| crystal | symmetry | case | method | remark | result |
|---|---|---|---|---|---|
| ordered HfAs<sub>0.5</sub>P<sub>0.5</sub>(11-20) surface | No. 160 | - | ML-r2SCAN+rVV10 | - | surface energy 2.00 J/m2 |
| MgNi<sub>2</sub>Si<sub>2</sub>(110) surface | No. 63 | - | ML-r2SCAN | - | work function 4.16 eV |
| Mo<sub>4</sub>Fe<sub>3</sub>Ru | No. 123 | - | ML-r2SCAN | - | formation energy 0.15 eV/atom |
| Na<sub>2</sub>Ni<sub>3</sub>(PSe<sub>4</sub>)<sub>2</sub>(SeH)<sub>2</sub> | No. 12 | - | ML-r2SCAN+U | without LO-TO splitting | highest zone-center phonon frequency 1967 cm-1 |
| Pb<sub>2</sub>ZnO<sub>2</sub>Br<sub>2</sub> | No. 12 | neutral oxygen vacancy, O-rich growth conditions | ML-r2SCAN | - | formation energy 3.86 eV |
| Cu3Hf on amorphous SiO2 | - | - | ML-r2SCAN | a learned potential made the glass | unrelaxed work of separation 0.96 J/m² |
| Mg<sub>30</sub>FeCrO<sub>32</sub> | No. 47 | - | ML-r2SCAN+U and HSE06 | - | electronic permittivity 3.04 |
| AgCu3MnTeO6 | C2 | (20-1) surface, from the bulk band edges | ML-HSE06 | - | ionization energy 5.84 eV |
| Ba<sub>2</sub>ZnSbN | No. 36 | - | ML-r2SCAN and r2SCAN+rVV10 | - | electronic permittivity 8.8 |
| TiB<sub>2</sub>/4H-SiC(0001) interface | - | - | ML-r2SCAN | - | interface energy 1.49 J/m² |
| Tl8Ag4Te3Se15 | P-1 | - | ML-HSE06 | - | electronic permittivity 11.9 |
| PoSeO<sub>4</sub> | No. 9 | boron atom occupying an oxygen lattice site | an ML model of the study of a defect (r2SCAN, against HSE06's band edges, with one trapped carrier's self-interaction removed) | further charges may be stable | defect's formation energy in mid-gap, under the growth that favours it 4.66 eV |
| cadmium germanium diphosphide (CdGeP<sub>2</sub>) | No. 122 | indium atom occupying a cadmium lattice site | ML-HSE06 | further charges may be stable | transition level above valence band (+1/0) 1.66 eV |
| SmZnSbO | No. 20 | - | ML-r2SCAN | without LO-TO splitting | highest zone-center phonon frequency 468 cm-1 |
| CaAuF<sub>6</sub> | No. 2 | - | ML-r2SCAN | - | shear modulus 18.1 GPa |
| a-SiO<sub>2</sub>/(Eu,Ga)O<sub>x</sub>/a-HfO<sub>2</sub> (Eu:Ga = 50:50 in the interlayer) | - | - | ML-r2SCAN | a learned potential made the glass; this method failed a lab check; the HfO2 is largely crystalline | threshold shift -0.220 V |